Estimated by a model fitted to DFT

| compound | symmetry | system | method | remark | result |
|---|---|---|---|---|---|
| wurtzite zinc oxide | - | silicon–carbon defect pair (Si_Zn–C_i) | surrogate HSE06 | shallow levels aren't counted | ε(+2/+1) − E_v 2.46 eV |
| 2H-aluminum nitride | - | calcium–oxygen defect pair (Ca_Al–O_i) | ML-HSE06 | shallow levels aren't counted | ε(+1/0) − E_v 0.65 eV |
| monoclinic zirconia | P21/c, No. 14 | indium–copper defect pair (In_Zr–Cu_i) | estimated HSE06 | shallow levels aren't counted | ε(0/−2) − E_v 4.77 eV |
| 4H-SiC | P63mc | Na on Si's site next to Sc on C's site | surrogate HSE06 | shallow levels aren't counted | ε(−1/−2) − E_v 2.17 eV |
| bixbyite indium oxide | - | beryllium–fluorine defect pair (Be_In–F_i) | estimated HSE06 | shallow levels aren't counted | ε(0/−1) − E_v 1.37 eV |
| alpha-alumina | R-3c, No. 167 | calcium–fluorine defect pair (CaAl–FO) | ML-predicted HSE06 | shallow levels aren't counted | ε(+2/+1) − E_v 0.27 eV |
| zinc-blende gallium arsenide | - | sodium–titanium defect pair (NaGa–TiGa) | ML-estimated HSE06 | shallow levels aren't counted | ε(0/−1) − E_v 0.04 eV |
| zircon (ZrSiO4) | - | gallium–tungsten defect pair (GaSi–WSi) | ML-HSE06 | shallow levels aren't counted | ε(0/−1) − E_v 4.52 eV |
| sinoite (disilicon dinitride oxide) | - | iodine–nitrogen defect pair (IN–NO) | surrogate HSE06 | shallow levels aren't counted | ε(−1/−3) − E_v 6.54 eV |
| diamond cubic silicon | - | chromium–chromium defect pair (Cr_i–Cr_i) | surrogate HSE06 | shallow levels aren't counted | ε(+1/0) − E_v 0.99 eV |
| A-type lanthanum oxide | - | carbon–zinc defect pair (CLa–ZnLa) | ML-predicted HSE06 | shallow levels aren't counted | ε(−4/−5) − E_v 4.5 eV |
| monoclinic gallium oxide | - | arsenic–iron defect pair (AsGa–FeGa) | estimated HSE06 | shallow levels aren't counted | ε(+3/+2) − E_v 0.08 eV |
| beta-silicon nitride | P63/m, No. 176 | niobium–lithium defect pair (Nb_Si–Li_i) | ML-HSE06 | shallow levels aren't counted | ε(0/−2) − E_v 4.75 eV |
| monoclinic hafnium oxide | P21/c, No. 14 | fluorine–selenium defect pair (FO–SeO) | ML-predicted HSE06 | shallow levels aren't counted | ε(+5/+3) − E_v 0.93 eV |
| monoclinic ordered Hf0.5Zr0.5O2 | Pc, No. 7 | lanthanum–manganese defect pair (LaHf–MnHf), ordered alloy structure | ML-estimated HSE06 | shallow levels aren't counted | ε(−1/−2) − E_v 2.05 eV |
| h-boron nitride | - | hafnium–silicon defect pair (HfB–SiB) | ML-estimated HSE06 | shallow levels aren't counted | ε(0/−1) − E_v 4.53 eV |